ML-r2SCAN meta-GGA gives tetragonal Ir1 Nb4 V5 in P4/mmm a ρ_calc of 8.98 g/cm³.
ML-r2SCAN meta-GGA predicts that rhombohedral Al2 Pt1 Rh3 in R-3m has an elastic constant C11 of 356 GPa.
ML-r²SCAN + SOC gives monoclinic Co2 H24 N22 O8 Se2 in Cm a valence-band spin splitting Δv of 0.48 meV.
ML-r²SCAN+rVV10 gives Na2AgNp3Se6 in C2/m an energy separation to the next conduction band of the same spin of 0.14 eV.